Surrogate-model predictions

At the ML-estimated HSE06 level, Au interstitial in charge state +1 in YOF (R-3m) (rhombohedral) shows a long-range migration barrier of 1.17 eV. According to estimated HSE06, the Li_i defect paired with a vacancy on the O sublattice at nearest-neighbour distance in monoclinic ZrO2 has a complex binding energy with E_F at mid-gap of -0.11 eV. At the surrogate HSE06 level, O on Si's site next to interstitial Mn in diamond cubic Si (remark: shallow levels aren't counted) shows a 0/-1 charge-state transition energy above the VBM of 1.1 eV. At the ML-estimated HSE06 level, a nearest-neighbor pair of sulfur replacing an oxygen atom and hafnium in place of one silicon atom in α-quartz SiO2 shows a binding energy (positive if they attract) (Hf_Si(-1) + S_O(0) + e⁻ → Hf_Si–S_O(-2)) of 1.11 eV. According to estimated HSE06, the nearest-neighbour pair of a single Te atom replacing P and one Se atom in place of a host P atom in zinc-blende GaP has an energy lowering upon pairing, Se_P(+1) + Te_P(+1) → Se_P–Te_P(+2) of -0.37 eV. At the ML-HSE06 level, a complex of O on the N site and a Na atom at an interstitial site in wurtzite GaN shows a binding energy (attraction positive) for O_N(+1) + Na_i(+1) → O_N–Na_i(+2) of -0.53 eV. At the ML-predicted HSE06 level, the S_O-Y_Hf complex in baddeleyite-type HfO2 (remark: shallow levels aren't counted) shows a +5/+3 thermodynamic level (from VBM) of 1.23 eV. According to estimated HSE06, Ag on Ga's site next to interstitial N in zinc-blende GaAs (F-43m) has a charge-conserving binding energy for Ag_Ga(-1) + N_i(0) → Ag_Ga–N_i(-1) of 0.79 eV. According to ML-HSE06, As on B's site next to interstitial Mn in cubic BN (remark: shallow levels aren't counted) has a position of the +2/+1 level above the VBM of 2.5 eV. According to ML-estimated r2SCAN, P_int in charge state +1 in Cu2O (Pn-3m) (cuprite) has a rate-limiting migration barrier of 0.81 eV. According to surrogate HSE06, the Mg_Al-P_La complex in rhombohedral LaAlO3 has a defect-pair binding energy for Mg_Al(0) + P_La(+2) → Mg_Al–P_La(+2) of 0.78 eV. According to ML-predicted r2SCAN, As substituting O and migrating via a O vacancy [-1] in In2O3 (Ia-3) (bixbyite) has a migration barrier of 2.89 eV. At the estimated HSE06 level, the La_Mo substitutional defect as a nearest neighbour of a single Mo vacancy in bulk 2H-MoS2 shows a neutral-state association energy of 2.28 eV. According to ML-estimated r2SCAN, Ru(C) diffusing via V(C) [+2] in SiC (P63mc) (4H) has a migration barrier of 5.58 eV. At the ML-HSE06 level, a nearest-neighbor pair of Y substituting for Zr and a Sn atom occupying a Zr site in zircon, ZrSiO4 shows a binding energy (Fermi level at mid-gap) of 0.02 eV. According to ML-estimated HSE06, substitutional Zr on the Ge sublattice paired with an extra, interstitial N atom in tetragonal GeO2 (remark: shallow levels aren't counted) has a +2/+1 level, VBM-referenced of 1.03 eV.